Approximate values: calculated results with some random noise added.

For the binding energy (positive if they attract) (Fermi level at the valence band's top) for substitutional Mg next to substitutional As (Mg_C–As_C) in diamond (C), the approximate HSE06 value is about 1.6 eV.
The approximate HSE06 number for the migration barrier (in all three dimensions) of Li_i migration in GaP (singly positive) is 0.98 eV.
With approximate r²SCAN+rVV10 with HSE06 band edges, the conduction offset (film less substrate) for Pm-3m SrTiO3(100) on Pnma SrHfO3(010) is about -2.3 eV.
Within the approximate r²SCAN+rVV10 approximation, the work of separation for the WN (0001) (P-6m2)/Sr (0001) (P6_3/mmc) interface takes the value 3.85 J/m².
If you need the work of separation for P63/mmc NbSe2(0001) on Pm-3m HfRu(111), approximate r²SCAN+rVV10 gives about 2.89 J/m².
The approximate HSE06 value of the partition energy (inside Si0.75Ge0.25 less inside Si) for Na_i at the Si0.75Ge0.25/Si(001) heterointerface (at a coverage of 1.69 × 10¹⁴ atoms cm⁻²) (remark: the alloy is an ordered stand-in) is about -0.21 eV.
The approximate r²SCAN (VASP, relaxed) functional places the shift of the electron barrier for the P impurity occupying the Si site with 2 Ge and 2 Si neighbours on the film side of the interface between Si0.5Ge0.5 and amorphous Ti0.50(Si,Ge)0.50 (site 1, sample 11) at -0.20 eV.
For I4/mmm Ca4P2O(001) on Pna21 BeSiN2(100), the approximate r²SCAN+rVV10 with HSE06 band edges valence offset (film less substrate) is 1.31 eV.
Approximate HSE06 | a native C interstitial next to an Al-for-Si substitution (C_i–Al_Si) in 4H-SiC | binding energy (positive if they attract) (between neutral defects) | about 2.5 eV
For reference, the approximate r²SCAN+rVV10 with HSE06 band edges conduction offset (film less substrate) for Sc2O3 (110) (Ia-3) deposited on AlInP2 (112) (P-4m2) [zincblende (110)] is 1.41 eV.
